# Predictions of a model fitted to DFT for known or invented materials (not simulated directly)

Formula & Symmetry & System & Functional & Remark & Result \\
\hline
LiGeTaO5 & Pmmn & at 300 K & ML-r²SCAN & - & lattice thermal conductivity κ$_{pure}$ of isotopically pure material 5.6 W/mK \\
bilayer NbRhTe4 & - & - & ML-r2SCAN+rVV10 & this method failed a lab check & separation work 0.367 J/m² \\
amorphous Co34Hf26Si24Zr16 oxide & - & - & ML-r²SCAN & a learned potential made the glass & static dielectric constant 13.2 \\
tetragonal CaNbVIr$_2$ & I$\bar{4}$m2 & - & ML-r²SCAN & - & estimated bandgap 0.00 eV \\
orthorhombic Ca$_2$FeZrO$_6$ & Cmmm & - & ML-HSE & - & estimated bandgap 0.96 eV \\
a-HfO$_2$ with a crystalline Hf$_3$WC$_4$ metal gate & - & - & ML-r²SCAN & a learned potential made the glass & unrelaxed W$_{sep}$ 2.05 J/m² \\
triclinic Hf$_9$Cu$_2$Pd$_4$N$_3$ & P$\bar{1}$ & - & ML-r²SCAN & - & Drude plasma frequency 2.29 eV \\
amorphous Ga51Sn21Zr14Zn14 oxide & - & - & ML-r2SCAN+rVV10 & a learned potential made the glass & mass density ρ$_m$ 5.67 g/cm3 \\
Cu(111) (Fm$\bar{3}$m) on top of MnSe(100) (Fm$\bar{3}$m) & - & - & ML-r2SCAN+rVV10 with HSE06 band edges & this method failed a lab check & electron injection barrier 1.10 eV \\
PbSnO$_3$/NaSbO$_3$ heterojunction, coherently strained to (001)-oriented SrSnO$_3$ & - & - & an ML model of a dielectric-dependent hybrid with spin–orbit coupling & this method failed a lab check & band offset CBM(NaSbO$_3$) − CBM(PbSnO$_3$) -1.43 eV \\
P6322 Ni3N(0001) on P-3m1 CaMg2Bi2(0001) & - & - & ML-r2SCAN+rVV10 & this method failed a lab check & interface separation energy 2.05 J/m² \\
monolayer phosphorene on Ru(0001) & - & - & ML-r2SCAN+rVV10 & - & unrelaxed work of adhesion 3.80 J/m² \\
monoclinic Cs$_5$Tl$_5$Sn$_6$Ge$_4$Se$_{15}$ & C2 & (10$\bar{1}$) facet & ML-r2SCAN+rVV10 & - & surface formation energy 0.27 J/m² \\
interface between Cu$_3$Au(111) and SiO$_2$(001) (α-cristobalite type) & - & - & ML-r2SCAN+rVV10 with HSE06 band edges & - & electron injection barrier 3.54 eV \\
trigonal SnSb$_2$Te$_3$ & P3m1 & - & ML-GGA-PBEsol & - & bulk resistivity at room temperature 80 μΩ-cm \\
tetragonal HoPdIn & P4/mmm & - & ML-r²SCAN & - & bulk resistivity at room temperature 30.7 μΩ-cm \\
TiZr5Ir2 & P-4m2 & - & ML-r²SCAN & - & E$_{form}$ -0.57 eV/atom \\
orthorhombic LiGa$_4$Ag$_3$Hg$_8$Te$_{16}$ & Pmn2$_1$ & - & ML-r²SCAN & - & shear modulus G 14.2 GPa \\
Br in hcp Co at 450 K & - & - & ML-r²SCAN & - & Gibbs free energy of grain boundary segregation -1.14 eV \\
a-SiO$_2$/a-HfO$_2$ heterostructure with a ternary oxide interlayer of 75 cation% Pr and 25 cation% Mg & - & - & ML-r²SCAN & a learned potential made the glass; this method failed a lab check; the HfO2 is largely crystalline & shift in threshold voltage -0.567 V \\
cubic Cs$_3$AsS$_3$ & P2$_1$3 & - & ML-r²SCAN & - & bulk elastic modulus 12.4 GPa \\
triclinic Na$_2$PuTl$_3$Ir$_3$F$_{24}$ & P$\bar{1}$ & - & ML-r²SCAN & - & hole eff. mass 14.6 m₀ \\
Pb$_{0.5}$Ba$_{0.5}$SnO$_3$/BaSn$_{0.25}$Hf$_{0.75}$O$_3$ heterojunction, coherently strained to (001)-oriented LaScO$_3$ & - & - & an ML model of a dielectric-dependent hybrid with spin–orbit coupling & this method failed a lab check & band offset VBM(Ba$_{0.5}$Pb$_{0.5}$SnO$_3$) − VBM(BaHf$_{0.75}$Sn$_{0.25}$O$_3$) 0.47 eV \\
rhombohedral La$_3$Y$_3$MgS$_8$ & R$\bar{3}$m & - & ML-r²SCAN & - & estimated bandgap 0.00 eV \\
amorphous Hf66Sr23Al11 oxynitride with 28% N & - & - & ML-r2SCAN+rVV10 & a learned potential made the glass & formation energy -3.00 eV/atom \\
AlP$_{0.8125}$As$_{0.1875}$/Zn$_{0.5}$Mg$_{0.5}$S$_{0.1875}$Se$_{0.8125}$ heterojunction, coherently strained to (001)-oriented ZnSe & - & - & ML-HSE06 with spin–orbit coupling & this method failed a lab check & band offset CBM(Zn$_{0.5}$Mg$_{0.5}$S$_{0.1875}$Se$_{0.8125}$) − CBM(AlAs$_{0.1875}$P$_{0.8125}$) 0.35 eV \\
Pd & - & isolated Sn solute atom & ML-r²SCAN & - & heat of solution with respect to the pure elemental solute -2.04 eV \\
tetragonal TlMg$_2$Zn$_2$ & I4/mmm & (001) facet & ML-r²SCAN & - & work function Φ 3.95 eV \\
triclinic C$_{20}$H$_{20}$N$_4$O$_{18}$Lu$_2$ & P$\bar{1}$ & - & ML-HSE & - & estimated bandgap 4.41 eV \\
InSb with an a-Hf$_{0.8}$Lu$_{0.2}$O$_{1.16}$N$_{0.5}$ overlayer & - & - & ML-r2SCAN with hybrid band edges & a learned potential made the glass; this method failed a lab check & electron injection barrier 2.66 eV \\
V3B2 on ZnO(000-1) & - & - & ML-r2SCAN with HSE06 band edges & this method failed a lab check & electron injection barrier 0.11 eV \\
rhombohedral GaAlF$_6$ & R$\bar{3}$ & S replacing F & ML-HSE & further charges may be stable & ε(1−/0) − E$_v$ 6.13 eV \\